crystal, symmetry, system, theory, remark, result
AlSr3 (10-10), "P63/mmc, no. 194", -, ML-r2SCAN meta-GGA, -, surface energy 0.42 J/m²
Zn4BeSi2O8(O2), C2221, (310) surface, ML-r2SCAN meta-GGA, -, surface energy 1.06 J/m²
"cubic AlSb(110) grown on tetragonal CdSnAs2(110), fit 2", -, -, ML-r2SCAN+rVV10 with HSE06 band edges, -, valence offset (film less substrate) 0.04 eV
CsReSe4 (141), "Pbcn, no. 60", -, ML-r2SCAN+rVV10, -, surface energy 0.18 J/m²
FeFr5O12P2Pd, "P3121, no. 152", "Fr/Fe site exchange, charge: 0", ML-r2SCAN meta-GGA, -, energy to exchange two nearby atoms 3.84 eV
a-Si0.21As0.12Se0.67, -, -, ML-r2SCAN+D3, a learned potential made the glass, formation energy -0.26 eV/atom
Sb17As14Se69 glass, -, -, ML-r2SCAN+rVV10, a learned potential made the glass, formation energy -0.06 eV/atom
"amorphous aluminum silicon hafnium oxynitride (Si/(Al+Si+Hf) = 0.36, Hf/(Al+Si+Hf) = 0.24, N/(N+O) = 0.06)", -, -, ML-r2SCAN meta-GGA, a learned potential made the glass, static dielectric constant 8.8